cubic BaS(100)/orthorhombic PdSe₂(001); ML-r²SCAN+rVV10 (remark: this method failed a lab check); interface separation energy: 0.4 J/m2
cubic ScPt₃(100)/tetragonal AlGaAs₂(001) [zincblende (100)]; ML-r²SCAN+rVV10 (remark: this method failed a lab check); interface separation energy: 2.6 J/m2
orthorhombic GeF₂(100)/trigonal NiTe₂(0001); ML-r²SCAN+rVV10 (remark: this method failed a lab check); interface separation energy: 0.3 J/m2
rhombohedral RbLuO₂(0001)/cubic In₂O₃(100); ML-r²SCAN+rVV10 (remark: this method failed a lab check); interface separation energy: 1.3 J/m2
cubic YZn(100)/cubic GaAs(100), coincidence cell 4; ML-r²SCAN+rVV10 (remark: this method failed a lab check); interface separation energy: 2.9 J/m2
cubic BaS(100)/cubic TiN(100); ML-r²SCAN+rVV10 (remark: this method failed a lab check); interface separation energy: 0.6 J/m2
tetragonal HfH₂(112)/trigonal HfTe₂(0001); ML-r²SCAN+rVV10 (remark: this method failed a lab check); interface separation energy: 1.1 J/m2
hexagonal Ni₃N(0001)/tetragonal Na₂HgO₂(001); ML-r²SCAN+rVV10 (remark: this method failed a lab check); interface separation energy: 1.1 J/m2
cubic TiN(100)/cubic ZnSe(110); ML-r²SCAN+rVV10 (remark: this method failed a lab check); interface separation energy: 0.6 J/m2
tetragonal Mn₂Au(001)/hexagonal Ti₅Si₃(101̄0); ML-r²SCAN+rVV10 (remark: this method failed a lab check); interface separation energy: 3.8 J/m2
P213 PtAl(110) on Cmcm InVO4(011); ML-r²SCAN+rVV10 (remark: this method failed a lab check); interface separation energy: 1.8 J/m2
P-3m1 Ta2C(0001) on P21/m ZrSe3(001); ML-r²SCAN+rVV10 (remark: this method failed a lab check); interface separation energy: 2.9 J/m2
cubic Nb(110)/tetragonal ZnIn₂Te₄(100); ML-r²SCAN+rVV10 (remark: this method failed a lab check); interface separation energy: 2.0 J/m2
tetragonal LaOF(100)/cubic CaF₂(111); ML-r²SCAN+rVV10 (remark: this method failed a lab check); interface separation energy: 0.7 J/m2
orthorhombic W₂C(010)/monoclinic B₂O₃(100); ML-r²SCAN+rVV10 (remark: this method failed a lab check); interface separation energy: 1.1 J/m2
monoclinic InTaO₄(010)/tetragonal Ba₂Nb₅O₉(001); ML-r²SCAN+rVV10 (remark: this method failed a lab check); interface separation energy: 1.9 J/m2